Estimates from a network trained on simulations for possibly hypothetical materials

We ran ML-r2SCAN+rVV10 with HSE06 band edges on Ir(111)/single-layer phosphorene (remark: this method failed a lab check) and found that its Ec − EF at the interface is 0.39 eV.
We ran ML-r2SCAN+rVV10 with HSE06 band edges on monolayer phosphorene on VN(100) (remark: this method failed a lab check) and found that its Ec − EF at the interface is 0.21 eV.
When monolayer MoSSe (S side down) on Nb2CS2 is calculated with ML-r2SCAN+rVV10 with HSE06 band edges (remark: this method failed a lab check), the Ec − EF at the interface is 1.20 eV.
When VN(100)/single-layer ZrS₂ is calculated with ML-r2SCAN+rVV10 with HSE06 band edges (remark: this method failed a lab check), the Ec − EF at the interface is 0.31 eV.
We ran ML-r2SCAN+rVV10 with HSE06 band edges on Zn(10-10)/single-layer Bi₂Te₃ (remark: this method failed a lab check) and found that its Ec − EF at the interface is -0.64 eV.
When Os(10-10)/single-layer α-In₂Se₃ (tetrahedral In down) is calculated with ML-r2SCAN+rVV10 with HSE06 band edges (remark: this method failed a lab check), the Ec − EF at the interface is 0.22 eV.
We ran ML-r2SCAN+rVV10 with HSE06 band edges on monolayer SnSe on Zn(10-10) (remark: this method failed a lab check) and found that its Ec − EF at the interface is 0.74 eV.
We ran ML-r2SCAN+rVV10 with HSE06 band edges on Ti₃C₂Cl₂/single-layer α-In₂Se₃ (tetrahedral In down) (remark: this method failed a lab check) and found that its Ec − EF at the interface is 0.59 eV.
When TaC(100)/single-layer Bi₂Te₃ is calculated with ML-r2SCAN+rVV10 with HSE06 band edges (remark: this method failed a lab check), the Ec − EF at the interface is -0.88 eV.
We ran ML-r2SCAN+rVV10 with HSE06 band edges on Pd(100)/single-layer PtS₂ (remark: this method failed a lab check) and found that its Ec − EF at the interface is 1.23 eV.
When Ni(111)/single-layer GeS is calculated with ML-r2SCAN+rVV10 with HSE06 band edges (remark: this method failed a lab check), the Ec − EF at the interface is 0.93 eV.
We ran ML-r2SCAN+rVV10 with HSE06 band edges on In(001)/single-layer Bi₂Te₃ (remark: this method failed a lab check) and found that its Ec − EF at the interface is -0.75 eV.
We ran ML-r2SCAN+rVV10 with HSE06 band edges on monolayer PtSe2 on Sb(0001) (remark: this method failed a lab check) and found that its Ec − EF at the interface is 0.41 eV.
When monolayer GeSe on Cu(110) is calculated with ML-r2SCAN+rVV10 with HSE06 band edges (remark: this method failed a lab check), the Ec − EF at the interface is 0.86 eV.
We ran ML-r2SCAN+rVV10 with HSE06 band edges on NiAl(110)/single-layer WSSe (Se side down) (remark: this method failed a lab check) and found that its Ec − EF at the interface is 1.08 eV.
We ran ML-r2SCAN+rVV10 with HSE06 band edges on Cr(110)/single-layer GeS (remark: this method failed a lab check) and found that its Ec − EF at the interface is 1.16 eV.